Q: What does ML-r2SCAN+U give for the Cl_Mn + Mn_Cl antisite pair in Mn7FeO10Cl3 [Fm-3m] (charge: 0)?
A: The formation energy of a close antisite pair is 4.47 eV.

Q: What does ML-r2SCAN with HSE06 band edges give for Ti2Pd/silicon (111) (remark: this method failed a lab check)?
A: The n-type Schottky barrier is 0.31 eV.

Q: What does ML-r2SCAN+rVV10 give for the (100) surface of Sr4PtBi2 [I-42d]?
A: The surface energy per unit area is 0.63 J/m2.

Task: estimate the ML-r²SCAN result for non-crystalline Li0.45In0.22Mg0.17Al0.16Ox (remark: a learned potential made the glass).
Answer: static dielectric constant ε0 10.6